# Estimates from a network trained on simulations for real and hypothetical materials

According to an ML model of the study of a defect (r²SCAN, against HSE06's band edges), interstitial H in YTaO4 (C2/c) (remark: further charges may be stable) has a formation energy of the defect with the Fermi level at mid-gap, under growth conditions that favour it of 1.0 eV.

According to ML-r²SCAN with HSE06 band edges, a vacant oxygen site in 1:2 ordered perovskite barium magnesium tantalum oxide (at the chemical potential limit most favorable to the defect) (remark: further charges may be stable) has a formation energy with the Fermi level at midgap of -1.5 eV.